Output of a DFT surrogate for real and hypothetical materials (not calculations):

Crystal & Symmetry & Case & Theory & Remark & Result \\
\hline
Cu2Nb3 & I4/mmm & (0 0 1) slab & ML-r²SCAN & - & work function 4.61 eV \\
SiGe7Te14S2 & Ibam & - & ML-r²SCAN & - & formation energy -0.08 eV per atom \\
M-fergusonite terbium niobate & - & Fe_{Nb} defect & ML-r2SCAN with HSE06 band edges & further charges may be stable; 4f levels left out & transition level above valence band (0/-1) 1.90 eV \\
InScMnTe3 & Cmcm & - & ML-r2SCAN+rVV10 & - & hole mass 0.50 m_e \\
V(110)/ZnF2(110) interface & - & - & ML-r2SCAN+rVV10 with HSE06 band edges & - & electron barrier 1.34 eV \\
Sn3CaN2Cl2 & P21/c & - & ML-HSE & - & predicted band gap 1.82 eV \\
amorphous Hf0.77Si0.23O0.839N0.774 & - & - & ML-r2SCAN+rVV10 & a learned potential made the glass & Young's modulus 158 GPa \\
Ga2Pt8As & P4/mmm & - & ML-r²SCAN & - & plasma frequency 2.89 eV \\